KTh₂(AsO₄)₃ (C2/c, monoclinic) | ML-DFT-r2SCAN | shear modulus G: 43.7 GPa
Sc₈PtAu₂ (C2/m, monoclinic) | ML-DFT-r2SCAN | ΔEf: -0.64 eV/atom
β-Al0.75In0.25GaO3/β-Al0.75Ga1.25O3 on β-Al0.25In0.25Ga1.5O3(001) | an ML model of a dielectric-dependent hybrid with spin–orbit coupling (remark: this method failed a lab check) | conduction-band edge of β-Al₀.₇₅Ga₁.₂₅O₃ above that of β-Al₀.₇₅In₀.₂₅GaO₃: 0.15 eV
(010) SnBiAgTe₃ surface (Cmcm, orthorhombic), from the bulk band edges | ML-r2SCAN+rVV10 | VBM depth below vacuum: 4.66 eV
LiYRuH₆ (F4̄3m, cubic) | ML-DFT-r2SCAN | average electron effective mass: 0.69 m_0
cubic Si(100)/monoclinic La₂Si₂O₇(011) stack | ML-r2SCAN+rVV10 (remark: this method failed a lab check) | work of separation per unit area: 1.11 J m-2
Si₀.₈Ga₀.₂O₁.₉/Ge interface | ML-r2SCAN with hybrid band edges (remark: a learned potential made the glass; this method failed a lab check) | conduction band offset (CBO, Si₀.₈Ga₀.₂O₁.₉ minus Ge): 3.47 eV
Be₀.₉Hf₀.₁O₁.₁/Ge interface | ML-r2SCAN with hybrid band edges (remark: a learned potential made the glass; this method failed a lab check) | conduction band offset (CBO, Be₀.₉Hf₀.₁O₁.₁ minus Ge): 3.78 eV